crystal; symmetry; method; result
CaMnOS; C2/m, No. 12; ML-DFT-r2SCAN; mean-field ordering temperature 565 K
LaIr3Ga2; P6/mmm, No. 191; ML-DFT-r2SCAN; reflectance at 450 nm 52.0 %
Ca2GaZn; Amm2, No. 38; ML-DFT-r2SCAN; reflectance R(λ_dip) 46.2 %
Sc5CN4; C2, No. 5; ML-DFT-r2SCAN; zero-point energy (ZPE) 70.1 meV atom⁻¹